Surrogate-model predictions

* Yb(111) on a GaAsO₄(0001) substrate: ML-predicted r2SCAN+rVV10 (remark: this method failed a lab check: work of separation) W_sep 3.51 J m-2
* Ta₅Ge₃(110) on a Fe(110) substrate: ML-predicted r2SCAN+rVV10 W_sep 4.28 J m-2
* Mo₃Al₂C(100) on a ferroelectric orthorhombic HfO₂(100) substrate: ML-predicted r2SCAN+rVV10 (remark: this method failed a lab check: work of separation) W_sep 2.29 J m-2
* P6/mmm TaB2(10-11) on Pm-3m MgPd(111): ML-predicted r2SCAN+rVV10 W_sep 2.68 J m-2
* WP₂(010) on a RbN₃(101) substrate: ML-predicted r2SCAN+rVV10 (remark: this method failed a lab check: work of separation) W_sep 0.55 J m-2
* TaS₂(0001) on a NbSi₂(0001) substrate: ML-predicted r2SCAN+rVV10 W_sep 1.56 J m-2
* Sr(0001) on a ferroelectric orthorhombic ZrO₂(100) substrate: ML-predicted r2SCAN+rVV10 (remark: this method failed a lab check: work of separation) W_sep 1.36 J m-2
* BaGeF₆(112̄0) on a CdZnTe₂(001) [zincblende (100)] substrate: ML-predicted r2SCAN+rVV10 W_sep 0.31 J m-2
* Hf₃Te₂(001) on a tetragonal ZrO₂(001) substrate: ML-predicted r2SCAN+rVV10 (remark: this method failed a lab check: work of separation) W_sep 0.51 J m-2
* WSi₂(101) on a MoSe₂(0001) substrate: ML-predicted r2SCAN+rVV10 (remark: this method failed a lab check: work of separation) W_sep 0.36 J m-2
* KI(110) on a ZrS₃(001) substrate: ML-predicted r2SCAN+rVV10 W_sep 0.24 J m-2
* P-421c Pd4S(001) on Fm-3m CaTe(100): ML-predicted r2SCAN+rVV10 (remark: this method failed a lab check: work of separation) W_sep 1.55 J m-2
* Pd(001) on Sb2O3(100) (valentinite structure): ML-predicted r2SCAN+rVV10 (remark: this method failed a lab check: a work of adhesion's change between two substrates) W_sep 0.93 J m-2
* Na(111) on a PbS(100) substrate: ML-predicted r2SCAN+rVV10 (remark: this method failed a lab check: work of separation) W_sep 0.54 J m-2
* VRh₃(110) on a Ni(100) substrate: ML-predicted r2SCAN+rVV10 W_sep 4.46 J m-2
* BaBiO₃(001) on a B₆As(011̄2) substrate: ML-predicted r2SCAN+rVV10 W_sep 2.14 J m-2